Estimates from a network trained on simulations for real and hypothetical materials (not calculations)

ScY2Ca(1 0 0) slab (space group #123) / ML-PBEsol / work function 2.95 eV
CaRu4In2 (space group P42/mnm), (201) surface / ML-r2SCAN / work function 3.99 eV
AgLa(1 2 1) slab (space group #62) / ML-r2SCAN / work function 3.06 eV
AgHf3N(0 0 1) slab (space group #63) / ML-r2SCAN / work function 3.70 eV
W2Pb3Te7(1 0 1) slab (space group #1) / ML-r2SCAN / work function 4.54 eV
CaZr2FeGe3Mo2 (space group C2221), (510) surface / ML-r2SCAN / work function 3.73 eV
La2YBa2 (space group I4/mmm), (110) surface / ML-r2SCAN / work function 2.66 eV
PdMo5B4(1 0 0) slab (space group #83) / ML-r2SCAN / work function 4.40 eV